Q: What does ML-HSE06 give for Na₆Mn₂AlO₃F₇ (#156)?
A: The predicted band gap is 2.98 eV.